Estimates, from a fitted model

Columns: ML-estimated band gap [electron volts]; ML-estimated enthalpy of formation from the elements [eV/atom]
Ag3NbSe4: 2.0 -0.45
Ca2CuS1.2Cl2O0.8: 1.9 -2.13
Na0.6Sr0.4MnBi: 0.25 -0.40
MoSrNi2O6: 2.0 -2.04
Mo0.97Nb0.03S2: 1.8 -0.99
Pb2Ta3O6F7: 4.1 -2.94
Sn2SbS1.6Se0.4As3: 0.75 -0.22
ZnAl2BaSe5: 3.4 -1.37